| formula | method | remark | work of separation [J/m²] |
|---|---|---|---|
| LaTe(100)/Cu(111) | ML-r2SCAN+rVV10 | this method failed a lab check | 1.69 |
| NbP(103)/WS2(0001) | ML-r2SCAN+rVV10 | this method failed a lab check | 0.36 |
| C2/m TaSb2(20-1) on Pnnm PtO2(110) | ML-r2SCAN+rVV10 | this method failed a lab check | 2.43 |
| Hf3Ge2(100)/CaMg2Bi2(10-11) | ML-r2SCAN+rVV10 | this method failed a lab check | 1.55 |
| CdCN2(01-12)/CrB(010) | ML-r2SCAN+rVV10 | this method failed a lab check | 2.25 |
| In2S3(001)/BaO2(001), fit 2 | ML-r2SCAN+rVV10 | this method failed a lab check | 0.46 |
| Ti2AlN(0001)/Sm2O2S(0001), fit 2 | ML-r2SCAN+rVV10 | this method failed a lab check | 2.26 |
| Hf5Si3(10-10)/InSe(0001) (P63/mmc) | ML-r2SCAN+rVV10 | this method failed a lab check | 2.15 |
| Im-3m Fe(100) on Fd-3m La2Zr2O7(110) | ML-r2SCAN+rVV10 | this method failed a lab check | 1.01 |
| Fe2B(101)/NdBO3(101) | ML-r2SCAN+rVV10 | this method failed a lab check | 1.33 |
| TbPO4(100)/Nb2O5(100) | ML-r2SCAN+rVV10 | this method failed a lab check | 1.01 |
| CaPtO3(010)/Sm(0001) | ML-r2SCAN+rVV10 | this method failed a lab check | 5.88 |
| Fm-3m Rh2P(111) on Fm-3m NiSi2(111) | ML-r2SCAN+rVV10 | this method failed a lab check | 2.88 |
| Ti5Si3(10-10)/BaSnO3(100) | ML-r2SCAN+rVV10 | this method failed a lab check | 3.89 |
| Cu(100)/CuCl(110), fit 2 | ML-r2SCAN+rVV10 | this method failed a lab check | 1.20 |
| AlInN2(010) [wurtzite (10-10)]/ZnP2(001) | ML-r2SCAN+rVV10 | this method failed a lab check | 1.41 |
| Fm-3m LaSe(100) on Fd-3m Si(110), fit 4 | ML-r2SCAN+rVV10 | this method failed a lab check | 1.69 |
| Mo5Si3(100)/Cu2WS4(001) | ML-r2SCAN+rVV10 | this method failed a lab check | 1.62 |
| LiF(100)/Si3Ge(112) [diamond structure (110)] | ML-r2SCAN+rVV10 | this method failed a lab check | 0.29 |
| Sn(100)/LaOS(201) | ML-r2SCAN+rVV10 | this method failed a lab check | 0.69 |
| LaP(100)/LaCuO2(01-12) | ML-r2SCAN+rVV10 | this method failed a lab check | 0.88 |
| tetragonal GeO2(110)/HoHg(110) | ML-r2SCAN+rVV10 | this method failed a lab check | 2.74 |
| Pm-3m TiRu(110) on Fm-3m LiF(100) | ML-r2SCAN+rVV10 | this method failed a lab check | 0.49 |
| Tm2O2S(0001)/InNbO4(010) | ML-r2SCAN+rVV10 | this method failed a lab check | 1.73 |
| BaAg5(0001)/CdSnP2(110) | ML-r2SCAN+rVV10 | this method failed a lab check | 1.39 |
| NaInS2(10-14)/TiO2(100) (P42/mnm) | ML-r2SCAN+rVV10 | this method failed a lab check | 0.43 |
| I41/amd WB(001) on P21/m Zn3Mo2O9(001) | ML-r2SCAN+rVV10 | this method failed a lab check | 1.35 |
| Yb3Si5(10-10)/Cu3Au(100) | ML-r2SCAN+rVV10 | this method failed a lab check | 2.93 |
| KYS2(10-14)/KLuS2(10-14) | ML-r2SCAN+rVV10 | this method failed a lab check | 1.17 |
| Fm-3m CaF2(111) on P42/mmc PtS(100), fit 3 | ML-r2SCAN+rVV10 | this method failed a lab check | 0.60 |
| TiGe2(010)/Mo5Si3(110) | ML-r2SCAN+rVV10 | this method failed a lab check | 3.37 |
| Zn3P2(001)/Sr2NI(10-11), fit 2 | ML-r2SCAN+rVV10 | this method failed a lab check | 0.69 |